Estimates, from a fitted model

# ML-estimated formation energy [eV/atom]; ML-estimated volume per atom [Å³]; ML-estimated incompressibility [gigapascals]
Rb₆PtO₄ | -1.2, 23.0, 35.4
LaGa₆As₃O₁₈ | -2.1, 12.20, 117
NaCrCl₄ | -1.6, 23.5, 17.7
Dy₂Cd₂₀Se [Fd3̄m] | -0.20, 22.2, 60
Ga3S2 | -0.65, 20.6, 44.9
caesium tetramolybdate | -2.1, 17.21, 29.3
MgAl | -0.03, 19.65, 52
Tl₅S₃ | -0.33, 28.0, 19.3
HfRb₂H₆ | -0.41, 15.46, 23.1
K3ReCl7 | -1.6, 27.5, 16.3
SrGa | -0.45, 31.4, 32.3
K₃Pb | -0.19, 46.6, 10.3
Nb₃O [Pm3̄n] | -1.1, 14.80, 226
CaMoSe₄ [Pbcm] | -0.9, 26.4, 37.3
In2Mo3O12 | -1.9, 17.73, 26.5
Tm₂O₂(CN₂) | -2.4, 13.39, 133
Sr(AsF6)F | -2.9, 13.39, 38.7
ErRhO3 [Pnma] | -2.5, 11.19, 202
Cl₂N₆ | 0.56, 18.49, 7.1
CrBi2 | 0.01, 24.8, 56
Ti₄Co₄Si₇ | -0.71, 12.89, 177
Dy₄SiO₈ | -3.8, 13.18, 162
PtSb3 | -0.41, 25.2, 111
Ca3Sm3Si2Cl3O10 | -3.4, 15.29, 90